Estimated by a model fitted to DFT

ML-HSE06 run on SiC (F-43m), interstitial Cr diffusion, 3C, charge +2 finished: migration barrier = 3.26 eV